Note: every value here is a machine-learned estimate of the named method's result; none was calculated or measured. Some random noise has been added.

The relaxed adhesion energy (work per area to split the interface, minimized over which surface keeps the impurity) that ML-estimated r2SCAN assigns to a layer of K(110) on a substrate of Ti-ended 211 MAX-type Ti2AlN(0001) with C at a dose of 9.6e14 cm^-2 sandwiched between them (remark: not checked against measurements) is 1.5 J/m².
The ML-estimated HSE06 cluster binding energy (isolated neutral vacancy and dopants minus the neutral cluster) for a cluster of two Sn and one As substituted next to a vacancy in germanium is 2.70 eV.
The table lists the ML-estimated HSE06 defect-pair binding energy for SiGe, ordered as zinc blende (the real alloy is random) with one Mg atom in place of a host Ge atom sitting right next to a single Ge vacancy (remark: all defects neutral) as about 2.84 eV.
Within the ML-estimated HSE06 approximation, the binding energy (separated minus paired, all defects neutral) for the first-neighbour pair formed by Cl substituting for As and F substituting for As in zinc-blende AlAs takes the value about 1.02 eV.
Here the segregation energy (energy change on moving the dopant from inside the semiconductor to its most stable interface site) for a single Al atom replacing Si at the interface between YGe (CrB type) and Si(110) (remark: an idealized interface) is given by ML-estimated r2SCAN as about -1.1 eV.
Question: For an interface between Y (hcp) and Si(111) containing the Te-on-Si substitution (remark: an idealized interface), what is the minimum segregation energy (interface minus semiconductor interior, at the most favourable site) in ML-estimated r2SCAN? Answer: -3.7 eV.
The ML-estimated HSE06 number for the binding energy of a single Si atom replacing O directly beside Ti substituting for Zn in ZnO (P63mc) (remark: all defects neutral) is 1.3 eV.
Within ML-estimated HSE06, the defect binding energy (pair and separate parts all uncharged, positive means bound) for Be substituting for Ga immediately neighbouring interstitial Au in wurtzite GaN comes to about 2.72 eV.
If ML-estimated HSE06 is used for an interstitial Li atom directly beside N at an interstitial site in SiGe, ordered as zinc blende (the real alloy is random), the resulting neutral-state binding energy is 1.5 eV.
For a single Zn interstitial at the boundary between Si(111) and a film of W (remark: an idealized interface), we find the ML-estimated r2SCAN interface segregation energy (referenced to the dopant inside the semiconductor, negative if the best interface site attracts it) to be -1.8 eV.
The ML-estimated r2SCAN+rVV10 functional places the work of adhesion (energy per area to part the interface into relaxed surfaces, leaving the impurity where the energy is lower) for the Cr(110)/PbWO4(101) (scheelite structure) interface after the addition of 2.8 N atoms per square nanometre (remark: this method failed a lab check: a work of adhesion's change between two substrates) at about 1.0 J/m².
The ML-estimated r2SCAN data give the interfacial dopant segregation energy for the V (bcc)/SiGe(110) interface with one Sc atom in an interstitial position (remark: an idealized interface) as -2.77 eV.
With ML-estimated r2SCAN+rVV10, the work of adhesion (energy per area to part the interface into relaxed surfaces, leaving the impurity where the energy is lower) for the Ti(0001)/Ti-ended Mn5Si3-type Ti5Si3(10-11) interface after the addition of an amount of B equivalent to 2/3 ML (remark: this method has passed no lab check, and failed one on pairs that react) is 4.4 J/m2.
